According to ML-HSE06+D3, rhombohedral Mg$_{5}$SeS$_{4}$ (#160) has a predicted band gap of 3.59 eV.

According to ML-hybrid DFT (HSE06), Cs2P3Se6 (P21/c) has an electronic contribution to the dielectric constant of 4.82.